Surrogate-model predictions

According to estimated r2SCAN+rVV10, Ta(110) in contact with rutile-structured TiO<sub>2</sub>(101) (remark: this method failed a lab check: a work of adhesion's change between two substrates) has a work of separation of 2.84 J m⁻².
At the estimated r2SCAN+rVV10 level, Ti<sub>3</sub>Se<sub>4</sub>(10-10) [P6<sub>3</sub>/m]/NbFeSb(110) [F-43m] (remark: this method failed a lab check: work of separation) shows a work of separation of 1.55 J m⁻².
According to estimated r2SCAN+rVV10, Ga(010) in contact with Ca-terminated CaTiO<sub>3</sub>(010) (remark: this method failed a lab check: a work of adhesion's change between two substrates) has a work of separation of 0.88 J m⁻².
According to estimated r2SCAN+rVV10, LaS(100) [Fm-3m]/Pb<sub>2</sub>ZrTiO<sub>6</sub>(110) [I4mm] [perovskite (100)] (remark: this method failed a lab check: work of separation) has a work of separation of 2.37 J m⁻².